ML-r2SCAN gives a stack with a mixed oxide of silver (50%) and zirconium (50%) between amorphous SiO2 and amorphous HfO2 at a coverage of 3.6×10¹⁴ cations/cm² (remark: a learned potential made the glass; this method failed a lab check; the HfO2 is largely crystalline) a threshold voltage shift of -0.677 V. an ML model of the study of adsorption in HSE06 (starting from r2SCAN+rVV10's structures) gives a monoclinic RhSiSb(10-1) slab [P21/c, No. 14] a sulfur adsorption energy calculated with the HSE06 hybrid functional of -0.73 eV.